Surrogate-model predictions

W2C (111) (Pbcn)/SmRh (100) (Pm-3m) by ML-r2SCAN+rVV10 -> work of separation 4.6 J/m²
Ta5Ge3 (101) (I4/mcm)/Pd2Ge (11-21) (P-62m) by ML-r2SCAN+rVV10 -> work of separation 3.45 J/m²
TiTc (100) (Pm-3m)/MgIn2S4 (100) (Fd-3m) by ML-r2SCAN+rVV10 (remark: this method failed a lab check: work of separation) -> work of separation 2.55 J/m²
La2O3 (0001) (P-3m1)/Ba2NF (0001) (R-3m) by ML-r2SCAN+rVV10 -> work of separation 0.94 J/m²
Pt2Si3 (10-10) (P63/mmc)/PdS2 (001) (Pbca) by ML-r2SCAN+rVV10 (remark: this method failed a lab check: work of separation) -> work of separation 0.63 J/m²
Al3Sc(111) on B-ended AlB2(0001) (aluminium diboride structure) by ML-r2SCAN+rVV10 (remark: this method has passed no lab check, and failed one on pairs that react) -> work of separation 3 J/m²
Y3Ge5 (001) (Fdd2)/MoN (10-10) (P63mc) by ML-r2SCAN+rVV10 -> work of separation 2.49 J/m²
TaB2 (10-11) (P6/mmm)/TiRu (110) (Pm-3m) by ML-r2SCAN+rVV10 -> work of separation 4.64 J/m²
Fm-3m Rh(110) on P4/mmm NbRu(111) by ML-r2SCAN+rVV10 -> work of separation 6.09 J/m²
TaRu (101) (P4/mmm)/Mg2Si (110) (Fm-3m) by ML-r2SCAN+rVV10 (remark: this method failed a lab check: work of separation) -> work of separation 3.15 J/m²
ThS2 (100) (Pnma)/KF (100) (Fm-3m) by ML-r2SCAN+rVV10 -> work of separation 0.23 J/m²
Ti2AlC (0001) (P63/mmc)/CoGe (001) (C2/m) by ML-r2SCAN+rVV10 -> work of separation 4.5 J/m²